ML-r²SCAN+rVV10 gives single-layer α-In2Se3 (octahedral In down) on a NbN(100) electrode a work per unit area to rigidly separate the interface of 1.88 J/m².

ML-r²SCAN+rVV10 predicts that monolayer α-In2Se3 (tetrahedral In down) on Pt3Sn(111) has a work per unit area to rigidly separate the interface of 0.49 J/m².

ML-r²SCAN+rVV10 gives monolayer GeS on TiN(100) a work per unit area to rigidly separate the interface of 0.81 J/m².

ML-r²SCAN+rVV10 predicts that monolayer Bi2Se3 on Pd(111) has a work per unit area to rigidly separate the interface of 1.56 J/m².

ML-r²SCAN+rVV10 gives single-layer MoSe2 on a TiS2 electrode a work per unit area to rigidly separate the interface of 0.31 J/m².

ML-r²SCAN+rVV10 gives single-layer SnSe on an Os(0001) electrode a work per unit area to rigidly separate the interface of 2.51 J/m².

ML-r²SCAN+rVV10 gives monolayer MoS2 on TiC(100) a work per unit area to rigidly separate the interface of 0.47 J/m².

ML-r²SCAN+rVV10 predicts that single-layer MoS2 on a NbS2 electrode has a work per unit area to rigidly separate the interface of 0.32 J/m².

ML-r²SCAN+rVV10 predicts that monolayer Sb2Te3 on Pb(110) has a work per unit area to rigidly separate the interface of 0.47 J/m².

ML-r²SCAN+rVV10 gives monolayer SnO on NiAl(110) a work per unit area to rigidly separate the interface of 1.15 J/m².

ML-r²SCAN+rVV10 predicts that single-layer GaTe on a Ca2N electrode has a work per unit area to rigidly separate the interface of 1.48 J/m².

ML-r²SCAN+rVV10 predicts that monolayer TiS3 on Pb(100) has a work per unit area to rigidly separate the interface of 0.43 J/m².

ML-r²SCAN+rVV10 gives monolayer TiS3 on Au(100) a work per unit area to rigidly separate the interface of 0.71 J/m².

ML-r²SCAN+rVV10 predicts that single-layer SnS on a Sb(01-12) electrode has a work per unit area to rigidly separate the interface of 0.43 J/m².

ML-r²SCAN+rVV10 predicts that single-layer SnSe on a Nb2CS2 electrode has a work per unit area to rigidly separate the interface of 0.43 J/m².

ML-r²SCAN+rVV10 gives single-layer α-In2Se3 (tetrahedral In down) on a TiC(100) electrode a work per unit area to rigidly separate the interface of 0.34 J/m².

ML-r²SCAN+rVV10 gives single-layer α-In2Se3 (tetrahedral In down) on a ZrN(100) electrode a work per unit area to rigidly separate the interface of 1.58 J/m².

ML-r²SCAN+rVV10 predicts that single-layer TiS3 on an AuAl2(111) electrode has a work per unit area to rigidly separate the interface of 1.66 J/m².

ML-r²SCAN+rVV10 predicts that single-layer PtTe2 on a NbN(100) electrode has a work per unit area to rigidly separate the interface of 1.33 J/m².

ML-r²SCAN+rVV10 gives single-layer WSSe (Se side down) on a Rh(100) electrode a work per unit area to rigidly separate the interface of 1.38 J/m².

ML-r²SCAN+rVV10 gives single-layer Bi2Se3 on a NiSi2(110) electrode a work per unit area to rigidly separate the interface of 0.42 J/m².

ML-r²SCAN+rVV10 predicts that single-layer GaSe on a Bi(0001) electrode has a work per unit area to rigidly separate the interface of 0.23 J/m².

ML-r²SCAN+rVV10 gives single-layer MoSSe (Se side down) on a Ta2Se electrode a work per unit area to rigidly separate the interface of 0.34 J/m².

ML-r²SCAN+rVV10 predicts that monolayer ZrS3 on TiN(100) has a work per unit area to rigidly separate the interface of 1.31 J/m².